Estimates, from a fitted model

# ML-estimated energy gap [eV]; ML-estimated thermal conductivity [W/(m K)]
Te2.6Sb2Se0.4 0.32 1.02
K₃LiO₂ 3.31 2.16
RbNb3Se2O12 3.46 1.63
HgHIO4 3.56 0.67
Lu₃TaO₇ 4.40 1.37
SnTe₀.₇₅Se₀.₂₅ 0.22 1.64
F-43m GaSb₀.₉₉N₀.₀₁ 0.59 16.2
MoNb₀.₀₀₁Se₁.₉₉₉ 1.42 30.5
Cu2Zn0.82Cd0.18SnS4 1.48 3.42
Li₀.₉₇Na₀.₀₃La₂TaO₆ 4.65 2.37
Si₂CoS₂N₂ 2.56 9.0
P21/c K0.8Ti0.2Sb 0.68 1.02
Si₀.₉Hg₀.₁C 2.41 60
LaLuSe3 1.53 1.15
I4₁/acd LaAsS₄ 2.51 1.52
Ni₀.₀₉₇Pt₀.₈₇₃S₂ 0.83 36.6